Crystal  Symmetry  Functional  Elastic tensor component C44 [GPa]
PdIr2Te4  C2/m  ML-r2SCAN meta-GGA  35.8
PtAl4Ti5  P4/mmm  ML-r2SCAN meta-GGA  109.4
MnGeO4  P21/c  ML-r²SCAN+U  174.0
Zr8Zn2Ag  C2/m  ML-r2SCAN meta-GGA  44.9
Li6Y6Fe3Ge2S19  P-1  ML-r²SCAN+rVV10  30.1
Al4GaLiS8  P-42m  ML-r2SCAN meta-GGA  29.0
Li8Si  I4/mmm  ML-r2SCAN meta-GGA  25.7
tin carbide (SnC)  P21/m  ML-r2SCAN meta-GGA  29.3
HfTaCd3CuTe8  P-1  ML-r²SCAN+rVV10 and r²SCAN  14.0
Bi6PoO12  R-3  ML-r²SCAN+U  31.0
Ta6NiRh5  Immm  ML-r2SCAN meta-GGA  119.2
IrNbHf2  P4/mmm  ML-r2SCAN meta-GGA  75.8